Task: estimate the ML-DFT (r2SCAN) result for La4NTe3 [P42/mbc].
Answer: ωp 2.87 eV

Task: estimate the ML-DFT (r2SCAN) result for Ti3TaSb [P-1].
Answer: ωp 2.03 eV

Task: estimate the ML-DFT (r2SCAN) result for Mg2Al4Sn [Immm].
Answer: ωp 6.77 eV

Q: What does ML-DFT (r2SCAN) give for Zr5Pb3As [I4/mmm]?
A: The ωp is 2.53 eV.

Q: What does ML-DFT (r2SCAN) give for Ca2Y2Pt3 [R-3m]?
A: The ωp is 3.60 eV.

Q: What does ML-DFT (r2SCAN) give for Ti2V3SbN3 [P1]?
A: The ωp is 1.96 eV.

Task: estimate the ML-r2SCAN+rVV10 result for BaAg2Sb2 [P4/nmm].
Answer: ωp 4.27 eV

Q: What does ML-r2SCAN+rVV10 give for Y4Bi2PS [Imma]?
A: The ωp is 3.17 eV.

Q: What does ML-r2SCAN+rVV10 give for Cs2MnSe3 [Cmcm]?
A: The ωp is 1.09 eV.

Task: estimate the ML-DFT (r2SCAN) result for Y3Be2Ge2P2Ir2 [Pmmm].
Answer: ωp 3.52 eV

Task: estimate the ML-DFT (r2SCAN) result for Zr6SbN [P4bm].
Answer: unscreened plasma frequency ωp from the r²SCAN functional 2.80 eV

Q: What does ML-DFT (r2SCAN) give for SiGeB4As6Pt4 [P-3]?
A: The ωp is 2.35 eV.